ML estimates (not simulated directly).

| Formula | Space group | Case | Theory | Remark | Result |
|---|---|---|---|---|---|
| Hf | P6$_{3}$/mmc | dilute Rh solute | ML-r²SCAN | - | enthalpy of dissolution of the solute from its elemental form -0.20 eV |
| AuLaBaS$_{3}$ | Cmcm | - | ML-r2SCAN+rVV10, without spin-orbit coupling, averaged at 300 K, over all directions | - | average effective mass of holes 1.07 m_e |
| Pd$_{6}$MnSc | P4/mmm | - | ML-r²SCAN | - | ΔH$_{f}$ -0.60 eV per atom |
| InCuSeS | Cc | barium-on-indium substitution (BaIn), in the growth that favours it most | ML-r2SCAN with HSE06 band edges | further charges may be stable | formation energy (E$_{F}$ = E$_{g}$/2) 2.12 eV |